Neural-network predictions for real and hypothetical materials

At the ML-r2SCAN level, Na9AcSi4S12 (space group C2, no. 5) shows an electronic permittivity by r2SCAN of 4.0.

At the ML-r2SCAN, quasi-harmonic to first order level, Ca2HfZrO6 (space group R3, no. 146) shows a mean linear thermal expansion at 300 K by r2SCAN of 8 10⁻⁶/K.

At the ML-r2SCAN+rVV10 level, the (0001) surface of CuGe3SnTe (space group P3m1) shows a surface energy of 0.4 J/m2.

At the ML-r2SCAN level, Mn2TaGa (space group P4/mmm, no. 123) shows a bulk modulus of 125 GPa.

At the ML-r2SCAN on a learned potential's paths level, v_As migration in Ge2BAs (space group I-42d, no. 122) (path: the easiest) shows a migration barrier of 2.4 eV.

At the ML-r2SCAN+rVV10 level, a-Al0.5Hf0.32La0.18O0.66N0.66 (remark: a learned potential made the glass) shows a formation energy of -2.5 eV/atom.

At the ML-HSE06+SOC level, AlAs0.9375Sb0.0625/In0.0625Al0.875Ga0.0625As on GaAs(110) (remark: this method failed a lab check) shows a hole barrier from the first layer into the second of 0.1 eV.

According to ML-r2SCAN, Na3Sr2F7 (space group I4/mmm) has an electronic permittivity by r2SCAN of 1.9.

According to ML-r2SCAN+D4, the (001) PbIn2S4 surface (space group C2/m, no. 12) has a surface energy of 0.3 J/m2.

According to ML-r2SCAN+rVV10, HgGe3SI5Cl (space group C2/m) has a bulk modulus of 17 GPa.

According to ML-r2SCAN, Ni2Ge2MoIr3 (space group R3m, no. 160) has a formation energy of -0.1 eV/atom.

At the ML-r2SCAN+rVV10 level, amorphous Se82B7Mg7Ca4 oxynitride with 75% N (remark: a learned potential made the glass) shows a density of 3.8 g/cm³.

According to ML-r2SCAN, Y3Ni2Ge3 (space group Cmcm) (remark: without LO-TO splitting) has a highest zone-center phonon of 256 cm-1.

At the ML-r2SCAN+rVV10 level, Si4As2Rb7 (space group R-3m) shows a formation energy of -0.4 eV/atom.

At the ML-r2SCAN+rVV10 level, a film of tetragonal CoPt(100) on cubic GaAs(110) (remark: this method failed a lab check) shows a work of separation of 2.6 J/m².

According to ML-r2SCAN+U, PuV2O6 (space group C2/m) has a predicted band gap of 0.6 eV.

At the ML model of a learned potential level, amorphous Si59Al37Y4 oxide shows a density of 2.5 g/cm³.

According to an ML model of the study of a defect (r2SCAN, against HSE06's band edges), C on P's site in CaSiP2 (space group P41212) (remark: further charges may be stable) has a defect's formation energy in mid-gap, under the growth that favours it of 2.2 eV.

According to ML-r2SCAN+rVV10, a film of hexagonal MoN(10-10) on monoclinic Ta2Te3(20-1) (remark: this method failed a lab check) has a work of separation of 0.9 J/m².

According to an ML model of a dielectric-dependent hybrid+SOC, YAl0.25In0.75O3/KNbO3 on PrScO3(001) (remark: this method failed a lab check) has a hole barrier from the first layer into the second of -0.2 eV.

At the ML-RPBE level, the (0001) surface of GeP6S8 (space group R-3) shows an adsorption energy of O by RPBE of 1.3 eV.

According to ML-r2SCAN+rVV10 with HSE06 band edges, α-SnWO4(010)/orthorhombic Sb2S3(100) has a valence offset (film less substrate) of 0.1 eV.

At the ML-r2SCAN+rVV10 with HSE06 band edges level, monolayer BiOI on TiC(100) (remark: this method failed a lab check) shows an electron barrier of -0.2 eV.

According to ML-r2SCAN+rVV10, BL TiNbS4 (remark: this method failed a lab check) has a work of separation of 0.35 J/m².